# A fitted model's guesses for possibly hypothetical materials

With ML-r²SCAN, we obtain for AlH₆MgNa (space group No. 150) a high-frequency dielectric constant ε∞ of 3.43.
Calculations on HfMgNd₂O₆ (space group No. 14) with ML-HSE yield a high-frequency dielectric constant ε∞ of 4.00.